Crystal	Space group	Functional	Interband contribution to ε_2 at 3 eV
tetragonal YSc₂Pt	P4/mmm	ML-r2SCAN	7.6
tetragonal Fe₆ReGa	P4/mmm	ML-r2SCAN	18
tetragonal Ta₃Fe₂Rh	P4/mmm	ML-r2SCAN	19
cubic Ba₆Ga₂SF	Fm3̄m	ML-r2SCAN+rVV10	5.5
tetragonal LaGaCuNiAg	P4/nmm	ML-r2SCAN	9
hexagonal Er₅AuSn₃	P6₃/mcm	ML-r2SCAN	11
rhombohedral BaAg₂Ga	R3̄m	ML-r2SCAN	3.9
orthorhombic CrAl₃	Pmmn	ML-r2SCAN	22
tetragonal Sr₂Ni₃STi₄	P4̄m2	ML-r2SCAN	13
Hf2Mg3MnAg3Pt12	F-43m	ML-r2SCAN	14
hexagonal LiNiGe	P6₃/mmc	ML-r2SCAN	8
tetragonal Zr₅Ge₃	I4/mcm	ML-r2SCAN	14
hexagonal GdGaPPt₈	P6̄m2	ML-r2SCAN	17
V4Co5Pd	R3m	ML-r2SCAN	28
Y2RhIrZn	Imm2	ML-r2SCAN	15
tetragonal Y₂NiCu₃Ga₄	P4̄m2	ML-r2SCAN	9
Ni2Al	F4132	ML-r2SCAN	9
cubic Zr₂VRh	F4̄3m	ML-r2SCAN	18
orthorhombic Pd₅AgGe₂	Immm	ML-r2SCAN	10
tetragonal SrAl₁₀Re₁₂Au	P4/mmm	ML-r2SCAN	17
WNi9Ge2	P4/mmm	ML-r2SCAN	15
BaZr11	I41/amd	ML-r2SCAN	14
orthorhombic NiGa₃	Cmcm	ML-r2SCAN	21
tetragonal Ni₄CoPt₃	I4/mmm	ML-r2SCAN	12